Estimated by a model fitted to DFT

We ran ML-r2SCAN+rVV10 on ThS2 (001) [Pnma] covered by ZnS (10-10) [P63mc] [4H polytype] and found that its work of separation is 0.7 J/m².

We ran ML-r2SCAN+rVV10 on Na (110)/Na2O (110) (remark: this method failed a lab check: a work of adhesion's change between two substrates) and found that its work of separation is 0.57 J/m².

We ran ML-r2SCAN+rVV10 on Sr2Nb5O9 (001) [P4/mmm] covered by Na (111) [Im-3m] and found that its work of separation is 1.23 J/m².

When ScAl3 (110) [Pm-3m] covered by NbP (101) [I41md] is calculated with ML-r2SCAN+rVV10, the work of separation is 2.61 J/m².

We ran ML-r2SCAN+rVV10 on PtS (101) [P42/mmc] covered by YCu5 (10-10) [P6/mmm] (remark: this method failed a lab check: work of separation) and found that its work of separation is 2.87 J/m².

When Cu2ZnGeSe4 (001) [I-42m] covered by NbIr3 (110) [Pm-3m] is calculated with ML-r2SCAN+rVV10 (remark: this method failed a lab check: work of separation), the work of separation is 2.38 J/m².

When P63/mmc TaS2(0001) on I4/mmm NbPd3(001) is calculated with ML-r2SCAN+rVV10, the work of separation is 2.46 J/m².

We ran ML-r2SCAN+rVV10 on GeS (001) [Pnma] covered by Nb5Te4 (100) [I4/m] (remark: this method failed a lab check: work of separation) and found that its work of separation is 0.77 J/m².

We ran ML-r2SCAN+rVV10 on CuInS2 (101) [I-42d] covered by AuZn (110) [Pm-3m] (remark: this method failed a lab check: work of separation) and found that its work of separation is 1.1 J/m².

We ran ML-r2SCAN+rVV10 on Fe (110)/YSi (010) (remark: this method has passed no lab check, and failed one on pairs that react) and found that its work of separation is 2.67 J/m².

When Fm-3m YP(100) on Pa-3 ZnSe2(100) is calculated with ML-r2SCAN+rVV10 (remark: this method failed a lab check: work of separation), the work of separation is 0.77 J/m².

We ran ML-r2SCAN+rVV10 on P63/mmc Lu(10-10) on Pnma CaTiO3(010) (remark: this method failed a lab check: work of separation) and found that its work of separation is 2.83 J/m².

We ran ML-r2SCAN+rVV10 on BaAg5 (0001) [P6/mmm] covered by HfTe3 (001) [P21/m] and found that its work of separation is 1.08 J/m².

When I4/mmm WSi2(001) on P42/ncm AuI(001) is calculated with ML-r2SCAN+rVV10 (remark: this method failed a lab check: work of separation), the work of separation is 0.55 J/m².

We ran ML-r2SCAN+rVV10 on R-3m Sb2Te3(0001) on F-43m CuCl(110) and found that its work of separation is 0.28 J/m².

We ran ML-r2SCAN+rVV10 on Cmc21 Si2N2O(010) on Pnma MgB4(100) and found that its work of separation is 1.59 J/m².